* Ti2Si2Ni3Rh3 (Cmmm): ML-r2SCAN incompressibility 226 GPa
* hexagonal SrRu$_2$Al$_9$ (P6/mmm, no. 191): ML-r2SCAN estimated energy band gap 0.00 eV
* orthorhombic La$_3$PO$_7$ (Cmcm, no. 63), lanthanum–phosphorus anti-site defect pair, charge: 0: ML-r2SCAN antisite pair formation energy (nearby sites) 4.17 eV
* tetragonal ordered Ge$_{0.25}$Si$_{0.75}$C (I$\bar{4}$2m, no. 121), temperature: 300: ML-r2SCAN average lattice thermal conductivity κ$_L$ at 300 K without isotope scattering (Boltzmann transport equation, r2SCAN) 228 W/mK
* amorphous Al42Sc36Sn22 oxynitride with 50% N: ML-r²SCAN+rVV10 (remark: a learned potential made the glass) formation energy relative to the pure elements -2.15 eV per atom
* tetragonal AlGe$_3$V$_8$O$_{16}$ (P$\bar{4}$m2, no. 115), (001)-oriented surface: ML-r2SCAN specific surface energy 1.24 J/m2
* LiI (100)/orthorhombic perovskite BaTiO$_3$ (100) interface: ML-r²SCAN+rVV10 (remark: this method failed a lab check) interface separation energy 0.73 J/m2
* hexagonal RhGe$_2$ (P$\bar{6}$2c, no. 190): ML-r²SCAN, from the Fermi surface mean plasma energy ħω_p 4.16 eV